Machine-learning estimates for known or invented materials (not first-principles results)

BaNb2Ni2O8 (P21/c), vacancy on the niobium sublattice
functional: ML-r2SCAN with HSE06 band edges
remark: further charges may be stable
transition level above valence band (0/-1): 1.72 eV

Al2Ca3CdO7 (Pc), vacancy on the cadmium sublattice
functional: ML-HSE
remark: further charges may be stable
transition level above valence band (0/-1): 1.04 eV

HgIn4P4S (R3m), carbon dopant on a phosphorus site
functional: ML-r2SCAN+rVV10 with HSE06 band edges
remark: further charges may be stable
transition level above valence band (0/-1): 0.02 eV

BaZrF6 (Cmme), F vacancy
functional: ML-HSE
remark: further charges may be stable
transition level above valence band (0/-1): 8.34 eV

ordered In0.5Al0.5P (P-4m2), gallium dopant on a phosphorus site
functional: ML-r2SCAN with HSE06 band edges
remark: further charges may be stable
transition level above valence band (0/-1): 1.10 eV

hafnium nickel tin (F-43m), gallium dopant on a tin site
functional: ML-HSE
remark: further charges may be stable
transition level above valence band (0/-1): 0.02 eV

Ba2O4Zr (I4/mmm), palladium dopant on a zirconium site
functional: ML-HSE
remark: further charges may be stable
transition level above valence band (0/-1): 1.83 eV

AlLa3S7Zn (P63), phosphorus dopant on a sulfur site
functional: ML-DD-RSH-CAM
remark: further charges may be stable
transition level above valence band (0/-1): 1.30 eV

AlLa3O6 (Cmc21), magnesium dopant on an aluminum site
functional: ML-DD-RSH-CAM
remark: further charges may be stable
transition level above valence band (0/-1): 1.91 eV

CaLi2O7Ta2 (Cmcm), barium dopant on a lithium site
functional: ML-r2SCAN with HSE06 band edges
remark: further charges may be stable
transition level above valence band (0/-1): 4.42 eV

PtAs2 (Pa-3), Rh on As's site
functional: ML-r2SCAN with HSE06 band edges
remark: further charges may be stable
transition level above valence band (0/-1): 0.34 eV

CdCu2Se3SnTe (Cm), indium dopant on a tin site
functional: ML-HSE
remark: further charges may be stable
transition level above valence band (0/-1): 0.03 eV

B6O (R-3m), Cl on O's site
functional: ML-HSE
remark: further charges may be stable
transition level above valence band (0/-1): 2.93 eV

CaZn(CO3)(OH) (Pmn21), oxygen interstitial
functional: ML-r2SCAN with HSE06 band edges
remark: further charges may be stable
transition level above valence band (0/-1): 2.34 eV

F7RbSc2 (Cmmm), fluorine interstitial
functional: ML-HSE
remark: further charges may be stable
transition level above valence band (0/-1): 2.08 eV

CaFeO6SrTa (P21), oxygen-on-strontium antisite defect
functional: ML-r2SCAN with HSE06 band edges
remark: further charges may be stable
transition level above valence band (0/-1): 1.70 eV